Machine-learning estimates, not calculations

We ran ML-predicted r2SCAN+rVV10 on Ir(111) on WO3(001) (monoclinic tungsten trioxide structure) (remark: this method failed a lab check: a work of adhesion's change between two substrates) and found that its separation work is 0.71 J/m2.

We ran ML-predicted r2SCAN+rVV10 on LaOBr(001) (P4/nmm) on KZnF₃(110) (Pm3̄m) and found that its ideal work of separation (W_sep) is 0.63 J/m2.

When Cu(110) (Fm3̄m) on RbDyS₂(0001) (R3̄m) is calculated with ML-predicted r2SCAN+rVV10 (remark: this method failed a lab check: work of separation), the ideal work of separation (W_sep) is 0.36 J/m2.

When the S-ended Ti₂SC(0001)–Sr(001) interface is calculated with ML-predicted r2SCAN+rVV10 (remark: this method has passed no lab check, and failed one on pairs that react), the separation work is 2.29 J/m2.

When Zr₃Ge(100) (P4₂/n) on Gd₂BiO₂(001) (I4/mmm) is calculated with ML-predicted r2SCAN+rVV10, the ideal work of separation (W_sep) is 2.98 J/m2.

When CaMoO₄(112) (I4₁/a) on InNbO₄(010) (P2/c) is calculated with ML-predicted r2SCAN+rVV10, the ideal work of separation (W_sep) is 0.95 J/m2.

When Mg₂Sn(110) (Fm3̄m) on BiSe₂(100) (C2/m) is calculated with ML-predicted r2SCAN+rVV10, the ideal work of separation (W_sep) is 1.07 J/m2.

When TaN(112̄0) (P6̄2m) on Sm₂O₂Te(103) (I4/mmm) is calculated with ML-predicted r2SCAN+rVV10 (remark: this method failed a lab check: work of separation), the ideal work of separation (W_sep) is 1.2 J/m2.

We ran ML-predicted r2SCAN+rVV10 on Cmcm VB(111) on I4/mmm Ba2ZrO4(001) (remark: this method failed a lab check: work of separation) and found that its ideal work of separation (W_sep) is 1.17 J/m2.

When the baddeleyite-type ZrO₂(1̄11)–Be(0001) interface is calculated with ML-predicted r2SCAN+rVV10 (remark: this method failed a lab check: a work of adhesion's change between two substrates), the separation work is 1.21 J/m2.

We ran ML-predicted r2SCAN+rVV10 on Ir(110) (Fm3̄m) on Zr₅Ge₃(101̄0) (P6₃/mcm) and found that its ideal work of separation (W_sep) is 5.47 J/m2.

When CoAl(110) (Pm3̄m) on Cs₂TeBr₆(111) (Fm3̄m) is calculated with ML-predicted r2SCAN+rVV10 (remark: this method failed a lab check: work of separation), the ideal work of separation (W_sep) is 0.33 J/m2.

We ran ML-predicted r2SCAN+rVV10 on I4/mmm TiGa3(001) on P4/nmm WO3(001) (remark: this method failed a lab check: work of separation) and found that its ideal work of separation (W_sep) is 1.53 J/m2.

When Pm-3m HoRh(110) on Pm-3m BaZrO3(110) is calculated with ML-predicted r2SCAN+rVV10 (remark: this method failed a lab check: work of separation), the ideal work of separation (W_sep) is 1.74 J/m2.

We ran ML-predicted r2SCAN+rVV10 on TaSi₂(0001) (P6₄22) on SnO₂(100) (P4₂/mnm) (remark: this method failed a lab check: work of separation) and found that its ideal work of separation (W_sep) is 2.51 J/m2.

When Zr₅Te₄(100) (I4/m) on FePt(100) (P4/mmm) is calculated with ML-predicted r2SCAN+rVV10, the ideal work of separation (W_sep) is 2.82 J/m2.